Estimates, from a fitted model

# ML-estimated melting temperature [K]; ML-estimated thermal conductivity λ [W/(m K)]; ML-estimated Debye temperature Θ_D [K]; ML-estimated polycrystalline Young's modulus [gigapascals]
potassium silver telluride (KAg2Te2): 961, 4.21, 137, 24.3
TbNd3Sb3P: 2190, 4.25, 252, 97
intermetallic Ti3Ga2: 1693, 4.66, 411, 177
Al3Tl3BiI3Cl12: 552, 0.381, 120, 13.8
K2LaI5: 818, 0.54, 123, 17.6
rubidium praseodymium fluoride (Rb3PrF6): 1267, 1.10, 220, 34.6
intermetallic YGd: 1532, 9.1, 196, 58
MnSi2S6 (P42/mnm, no. 136): 1015, 3.67, 273, 39.3
rubidium scandium fluoride (Rb3Sc2F9): 1129, 2.12, 314, 56
nickel fluoride (NiF5): 399, 3.16, 294, 42.9
RbCsTeBr6: 930, 0.397, 122, 16.9
cesium gallium iron telluride (CsGaFe3Te5): 1117, 1.33, 155, 31.1
CdP: 1019, 2.34, 257, 79
strontium antimonide (SrSb5): 822, 4.24, 172, 41.1
Nb2TiLu2Na2O11: 1766, 1.40, 447, 169
lanthanum samarium oxide (LaSmO3) (Pnma, no. 62): 2523, 2.13, 392, 162
CsGe2N3: 1466, 8.8, 424, 160
Cs3BiBr6 (cesium hexabromobismuthate(III)): 865, 0.291, 109, 14.8
intermetallic NaAg: 626, 100, 173, 23.2
LaCo3O6: 1766, 3.92, 436, 165
gallium iron oxide (Ga0.05Fe2.79O4): 1739, 9.7, 573, 208
Ni2Sn: 1326, 29.7, 309, 138
potassium gallium iodide (K3Ga2I9): 610, 0.457, 112, 13.6
manganese arsenide (MnAs2): 1105, 4.77, 352, 129